Predictions of a model fitted to DFT for possibly hypothetical materials (not first-principles results).

cubic yttrium gadolinium aluminum oxide (Y3Gd2Al3O12) in Ia-3d
functional: ML-r²SCAN + SOC
electronic band gap at the r2SCAN+SOC level: 4.6 eV

cubic La4VAl intermetallic in F-43m
functional: ML-DFT (r2SCAN)
μ0M: 0.02 T

rhombohedral Sn3Mn2TaTe2Se7 in R-3m
functional: ML-r²SCAN+rVV10
absolute DOS spin polarization at EF: 3 %

rhombohedral BaAg4Bi2 intermetallic in R-3m
functional: ML-DFT (r2SCAN)
abs. cross section per particle volume (small sphere in water, 400–700 nm): 13 μm²/μm³

tetragonal Ga2CdSiN4 in I-42m, T = 300 K
functional: ML-DFT (r2SCAN)
tunnelling contribution as a percentage of thermal conductivity: 0

orthorhombic magnesium chromium hydride (Mg2CrH8) in Pbca
functional: ML-DFT (r2SCAN)
DOS effective mass md* of the conduction band: 3 m_e

P63/mmc Ti(0001) on Pnma LaAsTe(100)
functional: ML-r²SCAN+rVV10
interface dipole (ID): 2.3 eV

monoclinic Sr3Cu2Ga4 intermetallic in C2/m
functional: ML-DFT (r2SCAN)
spectral reflectance R(λ) at 550 nm: 62 %

KMgVO4 in Pnma
functional: ML-r²SCAN + SOC
electronic band gap at the r2SCAN+SOC level: 4.1 eV

orthorhombic CrReRh4 intermetallic in Pmma
functional: ML-DFT (r2SCAN)
volumetric mass density: 13 g/cm^3

tetragonal ScBe3Au intermetallic in I4mm
functional: ML-DFT (r2SCAN)
ε2 at 0.75 eV excluding the intraband (Drude) term: 40

orthorhombic BaGa5Bi2 intermetallic in Immm
functional: ML-DFT (r2SCAN)
ρλ product along the best axis: 14 ×10⁻¹⁶ Ω m²